Within an ML model of a learned potential, amorphous Si57Sc29Al14 oxynitride with 36% N is found to have a density of 3.02 g/cm³. Si₀.₇₃Al₀.₂₄Y₀.₀₃O₁.₇₀₂N₀.₁₀₉ glass was studied in an ML model of a learned potential, where its density equals 2.45 g/cm³. Ga₆Si₂₀S₇₄ glass was studied in an ML model of a learned potential, where its density equals 1.86 g/cm³. Within an ML model of a learned potential, Si₀.₇₄Ta₀.₁₃Al₀.₁Ti₀.₀₃O₁.₈₆₈N₀.₀₉₈ glass is found to have a density of 2.93 g/cm³. amorphous As36Ge17Ga14S33 was studied in an ML model of a learned potential, where its density equals 4.00 g/cm³. 53.2SrO·40.4SiO₂·6.4Al₂O₃ glass was studied in an ML model of a learned potential, where its density equals 3.61 g/cm³. Sb₅₆S₄₄ glass was studied in an ML model of a learned potential, where its density equals 4.73 g/cm³. amorphous Sb86Sc14 oxynitride with 32% N was studied in an ML model of a learned potential, where its density equals 5.07 g/cm³. amorphous Ge25Ga75 was studied in an ML model of a learned potential, where its density equals 4.79 g/cm³. Within an ML model of a learned potential, Ta₁₆Ge₇Te₇₂Se₅ glass is found to have a density of 5.56 g/cm³. Within an ML model of a learned potential, 83GeO₂·17Al₂O₃ glass is found to have a density of 3.19 g/cm³. Within an ML model of a learned potential, amorphous As41Se59 is found to have a density of 4.24 g/cm³. 33.1La₂O₃·28.2Al₂O₃·38.7SiO₂ glass was studied in an ML model of a learned potential, where its density equals 4.38 g/cm³. Within an ML model of a learned potential, amorphous Al41Si30V29 oxide is found to have a density of 2.85 g/cm³. Within an ML model of a learned potential, amorphous Y49Si30Sc15Ti6 oxynitride with 9% N is found to have a density of 4.19 g/cm³. Within an ML model of a learned potential, Si₂₇Sb₁₀Se₄₁S₂₂ glass is found to have a density of 3.03 g/cm³. Si₀.₅₄Y₀.₄₆O₀.₈₈₅N₀.₅₉ glass was studied in an ML model of a learned potential, where its density equals 4.05 g/cm³. Within an ML model of a learned potential, 52.1TiO₂·21.2Y₂O₃·26.7SiO₂ glass is found to have a density of 4.26 g/cm³. 48.5Al₂O₃·48.5SiO₂·3La₂O₃ glass was studied in an ML model of a learned potential, where its density equals 2.84 g/cm³. Within an ML model of a learned potential, As₅₀Sb₁₅Te₉O₂₆ glass is found to have a density of 4.80 g/cm³. Ge₃₀Si₁₄Te₅₆ glass was studied in an ML model of a learned potential, where its density equals 4.90 g/cm³. Within an ML model of a learned potential, amorphous Ge6Si5S89 is found to have a density of 1.99 g/cm³. Within an ML model of a learned potential, 86.3SiO₂·8.4SrO·3.2Y₂O₃·2.1Al₂O₃ glass is found to have a density of 2.56 g/cm³. Within an ML model of a learned potential, amorphous Si85Y15 oxynitride with 24% N is found to have a density of 2.90 g/cm³.